Wherever a method is named below, the value is a machine-learned estimate of what it would give, not a calculation or measurement. Some random noise has been added.

The dopant segregation energy (best interface site relative to the semiconductor interior, negative if the interface is preferred) that ML-predicted r2SCAN assigns to interstitial iron at an interface site in the Tl/Si(001) stack (remark: an idealized interface) is about -0.69 eV.
When Ti on B's site next to interstitial Mn in h-BN (P63/mmc) is treated with ML-predicted HSE06, the binding energy (positive if they attract) (between neutral defects) is about 1.40 eV.
In the ML-predicted r2SCAN description of an interface holding 2.5 atoms of sulfur per square nanometre between Ni(001) and lithium niobate-type LiTaO3(11-20) (remark: not checked against measurements), the work of separation (relaxed separated slabs minus the joined interface, per unit area, with the impurity on its preferred side) is 0.8 J/m2.
For the Sᵢ-Scᵢ associate in rutile germanium dioxide (P4₂/mnm, #136), ML-predicted HSE06 gives the binding energy (positive if they attract) (between neutral defects) as 2.41 eV.
Note that the ML-predicted r2SCAN interfacial segregation energy (energy at the preferred interface site, taking the semiconductor interior as zero) for sulfur at an interstitial site in the interfacial region of C49-TiSi2/Ge(110) (remark: an idealized interface) is about -2.66 eV.
The minimum segregation energy (interface minus semiconductor interior, at the most favourable site) that ML-predicted r2SCAN assigns to the vanadium interstitial at the interface of Si(110) with an overlayer of HfN (remark: an idealized interface) is about -2.74 eV.
When Ca on Si's site next to interstitial B in diamond cubic Si (Fd-3m) is treated with ML-predicted HSE06, the binding energy (positive if they attract) (between neutral defects) is 3.5 eV.
According to ML-predicted HSE06, the E_bind (neutral defects, energy released on pairing) for Fe on Si's site next to interstitial H in zinc-blende SiGe (F-43m, an ordered alloy) equals about 2.6 eV.
Density functional theory with ML-predicted HSE06 puts the pair binding energy (energy cost of separating the pair) for neutral pair from neutral constituents for a complex of indium replacing germanium and cobalt replacing silicon in zinc-blende SiGe (F-43m, no. 216, alloy with ordered site occupancy) at 0.1 eV.
With the ML-predicted HSE06 functional, the binding energy (positive if they attract) (between neutral defects) for Bi on Ge's site next to Br on Ge's site in diamond-cubic Ge (Fd-3m) works out to 2.01 eV.
Using ML-predicted HSE06, we find that the binding energy Eb for neutral defects (positive = bound) for the C_{Ge}–Mn_{i} center in zinc-blende SiGe (F-43m, cubic, an ordered alloy) is 0.73 eV.
For Cd(0001) on Al-terminated 211 MAX-type Ti2AlN(0001) with fluorine at an areal density of 7.5 nm^-2 between them (remark: not checked against measurements), the separation energy per unit area (after relaxation, impurity kept on the side that minimizes the energy) expected from ML-predicted r2SCAN is 0.8 J/m2.
The entry for the N_Si substitutional defect at the interface between ErAs and Si(001) (remark: an idealized interface) records the ML-predicted r2SCAN bulk-to-interface segregation energy as -2.2 eV.
The ML-predicted r2SCAN+rVV10 result for the relaxed work of separation of Pd(001) on tugarinovite-type MoO2(100) with 9.1e14 atoms/cm² of magnesium between them (remark: this method has passed no lab check, and failed one on pairs that react) is 2.20 J/m2.
This section concerns the Nbᵢ-Cr_Ti associate in rutile TiO₂ (P4₂/mnm, tetragonal), whose pair binding energy (neutral pair from neutral constituents, energy cost of separating the pair) in ML-predicted HSE06 is 3.78 eV.
If you need the binding energy (positive if they attract) (between neutral defects) for a complex of Fe in an interstitial position and a substitutional Mg atom (Fe_i–Mg_Ge) in diamond-cubic Ge (Fd-3m), ML-predicted HSE06 gives 1.9 eV.
